Estimates, from a fitted model

Columns: ML-estimated bandgap [eV]; ML-estimated thermal conductivity [W/(m K)]; ML-estimated volume per atom [Å³ per atom]
Nd₂.₄SiBi₉.₆O₂₀ | 3.21, 0.92, 15.6
CsFeO3 | 1.32, 1.88, 17.8
H₁.₉F₀.₁ | 12.81, 3.30, 11.7
Al₀.₁Ga₀.₉P | 2.28, 28.2, 20
KHgSmSe₃ | 2.31, 0.74, 29
CoHNO₃ (P2₁/c, no. 14) | 2.99, 2.12, 11.0
Sr₀.₁₈Zn₀.₈₂O | 3.35, 4.27, 13.0
Cs₁₉Zn₇H₁₉C₄Se₁₉N₄ (Cmcm, no. 63) | 2.77, 0.59, 26